Surrogate-model predictions:

Fe₆As₄O₁₅ (P-1, No. 2), (2-12)-oriented surface by ML-r²SCAN -> E_vac − E_VBM 4.94 eV
La₈Se₉S₃ (C2/c, No. 15), (22-1)-oriented surface by ML-RPBE -> RPBE adsorption energy of H 0.51 eV
CaMn3(As2O7)2 (P21/c) by ML-r2SCAN+U and HSE06 -> static dielectric constant κ 9.8
Ba₅Zn₆In₄Cu₈Ag₁₂ (Cmmm, No. 65), (111)-oriented surface by ML-r²SCAN -> WF 3.20 eV